Calculated results with some random noise added

- wurtzite GaN, single O atom replacing N adjacent to one Fe atom in place of a host Ga atom: approximate HSE06 binding energy associated with Fe_Ga(-1) + O_N(+1) → Fe_Ga–O_N(0) 1.3 eV
- 4H-SiC (P63mc), F interstitial and substitutional P on the C site side by side: approximate HSE06 binding energy (positive if they attract) (between neutral defects) 3.61 eV